# ML estimates for real and hypothetical materials

[ML-r2SCAN with HSE06 band edges] Ca2Al2O5 in Ima2, Cl on O's site (remark: further charges may be stable): (+/0) charge transition level above the VBM = 4.6 eV
[ML-r2SCAN+rVV10 with HSE06 band edges] Fm-3m VN(100) on F-43m ZnTe(110) (remark: this method failed a lab check): electron barrier height = 1.0 eV